Estimates for ideal, clean interfaces

surrogate r²SCAN+rVV10 predicts that a film of cubic CuBr(110) on orthorhombic LiC(101) has an ideal work of separation of 0.3 J m⁻².

surrogate r²SCAN+rVV10 gives a film of monoclinic TaSb2(001) on cubic Nb3Al2C(110) an ideal work of separation of 3.7 J m⁻².

surrogate r²SCAN+rVV10 gives a film of half-Heusler HoAuSn(110) on antifluorite K2S(111) an ideal work of separation of 0.5 J m⁻².

surrogate r²SCAN+rVV10 predicts that Cmc21 Ca3Ti2O7(100) on Pnma MoO3(100) has an ideal work of separation of 0.6 J m⁻².

surrogate r²SCAN+rVV10 gives a film of A15 Nb3Au(100) on cubic NaBr(100) (remark: this method failed a lab check: work of separation) an ideal work of separation of 0.7 J m⁻².

surrogate r²SCAN+rVV10 gives a film of fcc Al(100) on L12 NbRh3(110) an ideal work of separation of 5.1 J m⁻².

surrogate r²SCAN+rVV10 predicts that a film of fcc Pd(110) on α-Ga(001) has an ideal work of separation of 4.1 J m⁻².

surrogate r²SCAN+rVV10 predicts that the interface between Pb(111) and BaF2(110) (remark: this method failed a lab check: a work of adhesion's change between two substrates) has an ideal work of separation of 0.3 J m⁻².

surrogate r²SCAN+rVV10 gives a film of cubic V3Ge(111) on cubic RhSi(111) an ideal work of separation of 5.2 J m⁻².

surrogate r²SCAN+rVV10 predicts that Fm-3m InTe(100) on P63/mmc AlTi4N3(0001) has an ideal work of separation of 2.7 J m⁻².

surrogate r²SCAN+rVV10 gives a film of orthorhombic LiB3O5(100) on β-Ag2MoO4(110) an ideal work of separation of 0.8 J m⁻².

surrogate r²SCAN+rVV10 gives a film of orthorhombic Ni2Ge(100) on orthorhombic YF3(101) (remark: this method failed a lab check: work of separation) an ideal work of separation of 0.5 J m⁻².

surrogate r²SCAN+rVV10 gives a film of hexagonal NbN(10-10) on cubic YH2(110) an ideal work of separation of 2.1 J m⁻².

surrogate r²SCAN+rVV10 gives Fd-3m MgSc2S4(100) on P42/nmc HfO2(001) an ideal work of separation of 1.1 J m⁻².

surrogate r²SCAN+rVV10 predicts that Ce(111) on IrO2(101) (rutile structure) (remark: this method has passed no lab check, and failed one on pairs that react) has an ideal work of separation of 5.6 J m⁻².

surrogate r²SCAN+rVV10 predicts that a film of oP10-CrB4(101) on monoclinic ZnAs2(100) (remark: this method failed a lab check: work of separation) has an ideal work of separation of 1.4 J m⁻².

surrogate r²SCAN+rVV10 predicts that a film of trigonal La2O3(0001) on orthorhombic Ag2BaSnS4(010) has an ideal work of separation of 0.7 J m⁻².

surrogate r²SCAN+rVV10 gives Fd-3m ZrMo2(100) on P-43m Cu3TaSe4(100) (remark: this method failed a lab check: work of separation) an ideal work of separation of 2.3 J m⁻².

surrogate r²SCAN+rVV10 predicts that Cmcm SrSn(111) on P63/mmc InGaO3(10-12) (remark: this method failed a lab check: work of separation) has an ideal work of separation of 1.5 J m⁻².

surrogate r²SCAN+rVV10 gives a film of TaN(11-20) [P-62m] on anti-ThCr2Si2-type Gd2BiO2(103) an ideal work of separation of 1.6 J m⁻².

surrogate r²SCAN+rVV10 gives C2/m CuAl(11-2) on Fm-3m Ni(100) an ideal work of separation of 4.1 J m⁻².

surrogate r²SCAN+rVV10 gives a film of monoclinic Co2Al9(101) on cubic Cs2PtCl6(111) (remark: this method failed a lab check: work of separation) an ideal work of separation of 0.8 J m⁻².

surrogate r²SCAN+rVV10 gives a film of B2 ErMg(111) on TiSi2(001) [Fddd] an ideal work of separation of 2.7 J m⁻².

surrogate r²SCAN+rVV10 gives P63/mmc K3P(10-10) on Pbcn Rh2O3(100) an ideal work of separation of 0.9 J m⁻².

surrogate r²SCAN+rVV10 predicts that a film of cubic MgAg(100) on cubic CuCl(100) (remark: this method failed a lab check: work of separation) has an ideal work of separation of 1.3 J m⁻².

surrogate r²SCAN+rVV10 gives a film of hexagonal Hf(10-11) on orthorhombic K2S3(110) (remark: this method failed a lab check: work of separation) an ideal work of separation of 2.8 J m⁻².

surrogate r²SCAN+rVV10 predicts that a film of orthorhombic Zr3AlN(010) on η′-Cu6Sn5(001) has an ideal work of separation of 3.3 J m⁻².

surrogate r²SCAN+rVV10 predicts that Cmcm TiSi2(001) on Im-3m Li(110) has an ideal work of separation of 1.8 J m⁻².

surrogate r²SCAN+rVV10 gives the interface between Rh(001) and Mg-ended KMgF3(001) (remark: this method failed a lab check: a work of adhesion's change between two substrates) an ideal work of separation of 0.6 J m⁻².

surrogate r²SCAN+rVV10 gives a film of monoclinic Sr2Ru3O10(100) on fcc Pt(100) an ideal work of separation of 1.5 J m⁻².

surrogate r²SCAN+rVV10 gives a film of cubic K2SnCl6(110) on orthorhombic Sr2SnS4(010) an ideal work of separation of 0.3 J m⁻².

surrogate r²SCAN+rVV10 gives a film of δ-NbN(100) on cubic LaPd3(100) an ideal work of separation of 2.3 J m⁻².